Ca₁₆Zn₂₁Ga₄₀Ag₃ (space group Pbam); ML-r2SCAN; wavelength (dip in reflectance): 559 nm
LaIr₂P₂ (space group I4/mmm); ML-r2SCAN; wavelength (dip in reflectance): 511 nm